# Properties predicted by machine learning for real and hypothetical materials

With ML-r2SCAN+rVV10, we obtain for tetragonal Y₂BiO₂(001) grown on cubic HfO₂(111) (remark: this method failed a lab check) an ideal work of separation of 1.51 J/m².

With ML-r2SCAN+rVV10, we obtain for cubic NaCl(100) grown on tetragonal Ba₂ZnN₂(001) (remark: this method failed a lab check) an ideal work of separation of 0.52 J/m².

Calculations on cubic MgAg(110) grown on hexagonal BN(0001) with ML-r2SCAN+rVV10 (remark: this method failed a lab check) yield an ideal work of separation of 0.33 J/m².

Calculations on cubic Pt(100) grown on tetragonal SrMoO₄(001) with ML-r2SCAN+rVV10 (remark: this method failed a lab check) yield an ideal work of separation of 0.89 J/m².

Calculations on tetragonal TiSb₂(101) grown on cubic GaP(110) with ML-r2SCAN+rVV10 (remark: this method failed a lab check) yield an ideal work of separation of 1.04 J/m².

Calculations on I41/amd MoB(001) on P-3m1 SrMg2N2(0001) with ML-r2SCAN+rVV10 (remark: this method failed a lab check) yield an ideal work of separation of 1.57 J/m².

Calculations on monoclinic Ni₃Sn₄(201̄) grown on hexagonal BeO(112̄0) with ML-r2SCAN+rVV10 (remark: this method failed a lab check) yield an ideal work of separation of 0.49 J/m².

Calculations on cubic Pt(110) grown on SiO₂(101) [P4₁2₁2] with ML-r2SCAN+rVV10 (remark: this method failed a lab check) yield an ideal work of separation of 2.06 J/m².

Calculations on rhombohedral KLaO₂(101̄4) grown on tetragonal Ba₂ZrS₄(101) with ML-r2SCAN+rVV10 (remark: this method failed a lab check) yield an ideal work of separation of 0.74 J/m².

Calculations on P6/mmm TaB2(10-11) on P2/c ScTaO4(110) with ML-r2SCAN+rVV10 (remark: this method failed a lab check) yield an ideal work of separation of 1.15 J/m².

Calculations on tetragonal Cu₂CdSiTe₄(001) grown on tetragonal FeGa₃(001) with ML-r2SCAN+rVV10 (remark: this method failed a lab check) yield an ideal work of separation of 1.44 J/m².

Calculations on tetragonal MnIr(112) grown on cubic PbTiO₃(100) with ML-r2SCAN+rVV10 (remark: this method failed a lab check) yield an ideal work of separation of 2.38 J/m².

With ML-r2SCAN+rVV10, we obtain for cubic AlSb(110) grown on ZrO₂(110) [P4₂/mnm], coincidence cell 2 (remark: this method failed a lab check) an ideal work of separation of 0.84 J/m².

With ML-r2SCAN+rVV10, we obtain for cubic BaTe(100) grown on cubic TaN(100) (remark: this method failed a lab check) an ideal work of separation of 0.72 J/m².

With ML-r2SCAN+rVV10, we obtain for cubic Na(110) grown on trigonal BaSb₂O₆(101̄1) (remark: this method failed a lab check) an ideal work of separation of 1.73 J/m².

Calculations on hexagonal Y₅Si₃(101̄0) grown on hexagonal InGaO₃(112̄0) with ML-r2SCAN+rVV10 (remark: this method failed a lab check) yield an ideal work of separation of 3.58 J/m².

With ML-r2SCAN+rVV10, we obtain for I41/a SrZnF4(001) on Pnma YFeO3(100) (remark: this method failed a lab check) an ideal work of separation of 1.68 J/m².

Calculations on Fm-3m NdSe(100) on Pnma BeAl2O4(100) with ML-r2SCAN+rVV10 (remark: this method failed a lab check) yield an ideal work of separation of 1.48 J/m².

With ML-r2SCAN+rVV10, we obtain for tetragonal InGaP₂(100) [zincblende (110)] grown on orthorhombic SnS(100) (remark: this method failed a lab check) an ideal work of separation of 0.41 J/m².

With ML-r2SCAN+rVV10, we obtain for tetragonal AlInP₂(001) [zincblende (100)] grown on tetragonal BaHfN₂(001) (remark: this method failed a lab check) an ideal work of separation of 1.35 J/m².

With ML-r2SCAN+rVV10, we obtain for monoclinic CoGe(001) grown on rhombohedral BaGeF₆(011̄2) (remark: this method failed a lab check) an ideal work of separation of 0.51 J/m².

With ML-r2SCAN+rVV10, we obtain for hexagonal Ti₃Al(0001) grown on tetragonal Nb₃Si₂(100) (remark: this method failed a lab check) an ideal work of separation of 3.97 J/m².

Calculations on I-43d Bi4Ge3O12(100) on P4/mmm Ca3BN3(110) with ML-r2SCAN+rVV10 (remark: this method failed a lab check) yield an ideal work of separation of 1.39 J/m².

With ML-r2SCAN+rVV10, we obtain for I4/mmm In(101) on R-3m TlSbTe2(0001) (remark: this method failed a lab check) an ideal work of separation of 0.47 J/m².

With ML-r2SCAN+rVV10, we obtain for orthorhombic Na₂PtO₂(011) grown on W(100) [Pm3̄n] (remark: this method failed a lab check) an ideal work of separation of 2.27 J/m².

With ML-r2SCAN+rVV10, we obtain for monoclinic CaGa₄O₇(201̄) grown on tetragonal ZrO₂(001) (remark: this method failed a lab check) an ideal work of separation of 1.64 J/m².

Calculations on orthorhombic TaB(010) grown on rhombohedral CuAlO₂(011̄2) with ML-r2SCAN+rVV10 (remark: this method failed a lab check) yield an ideal work of separation of 2.47 J/m².

Calculations on orthorhombic RbO(013) grown on cubic CdS(100) with ML-r2SCAN+rVV10 (remark: this method failed a lab check) yield an ideal work of separation of 0.57 J/m².

With ML-r2SCAN+rVV10, we obtain for cubic TbZn(110) grown on orthorhombic CdP₂(100), coincidence cell 2 (remark: this method failed a lab check) an ideal work of separation of 1.63 J/m².

Calculations on trigonal Ti₂O(0001) grown on trigonal SrMg₂As₂(0001) with ML-r2SCAN+rVV10 (remark: this method failed a lab check) yield an ideal work of separation of 1.82 J/m².

Calculations on monoclinic HfTe₃(001) grown on hexagonal NbB₂(0001) with ML-r2SCAN+rVV10 (remark: this method failed a lab check) yield an ideal work of separation of 2.21 J/m².

With ML-r2SCAN+rVV10, we obtain for monoclinic NdPO₄(010) grown on rhombohedral MoS₂(0001) (remark: this method failed a lab check) an ideal work of separation of 0.34 J/m².